Surrogate-model predictions for known or invented materials

Calculations on Y3ScAg2 (I4_1md) with ML-HSE06 hybrid DFT yield an estimated band gap E_g of 0.00 eV.